Estimates from a network trained on simulations (not simulated directly)

Q: What does ML-r2SCAN+rVV10 give for Pm-3m YbIn(100) on I4/mmm Ba2SnO4(001) (remark: this method failed a lab check)?
A: The ideal work of separation is 1.13 J/m^2.

Q: What does ML-r2SCAN+rVV10 give for CoPt(001) on top of Hf3Ge(100) (remark: this method failed a lab check)?
A: The ideal work of separation is 4.90 J/m^2.

Q: What does ML-r2SCAN+rVV10 give for strontium carbonate (101) on top of GeAsSe(001) (remark: this method failed a lab check)?
A: The ideal work of separation is 0.29 J/m^2.

Task: estimate the ML-r2SCAN+rVV10 result for titanium nitride (100) on top of vanadium aluminum carbide (10-10) (remark: this method failed a lab check).
Answer: ideal work of separation 1.34 J/m^2

Q: What does ML-r2SCAN+rVV10 give for arsenic telluride (201) on top of silver aluminum sulfide (101) (remark: this method failed a lab check)?
A: The ideal work of separation is 0.34 J/m^2.

Q: What does ML-r2SCAN+rVV10 give for Cmcm Fe3Al2Si4(010) on Pa-3 PtP2(100) (remark: this method failed a lab check)?
A: The ideal work of separation is 2.93 J/m^2.

Q: What does ML-r2SCAN+rVV10 give for dizirconium silicide (001) on top of HfMo2(100), fit 2 (remark: this method failed a lab check)?
A: The ideal work of separation is 4.63 J/m^2.

Q: What does ML-r2SCAN+rVV10 give for Ir3Si(101) on top of molybdenum(100), fit 2 (remark: this method failed a lab check)?
A: The ideal work of separation is 5.54 J/m^2.

Task: estimate the ML-r2SCAN+rVV10 result for Pnma SrSnO3(001) on P-3m1 Sb2Te(0001) (remark: this method failed a lab check).
Answer: ideal work of separation 0.50 J/m^2

Task: estimate the ML-r2SCAN+rVV10 result for hafnium disulfide (0001) on top of magnesium molybdate (010) (remark: this method failed a lab check).
Answer: ideal work of separation 0.27 J/m^2

Q: What does ML-r2SCAN+rVV10 give for scandium antimonide (100) on top of LaAsTe(101) (remark: this method failed a lab check)?
A: The ideal work of separation is 0.60 J/m^2.

Task: estimate the ML-r2SCAN+rVV10 result for Cu2HgSiSe4(010) on top of HoAuSn(110) (remark: this method failed a lab check).
Answer: ideal work of separation 1.24 J/m^2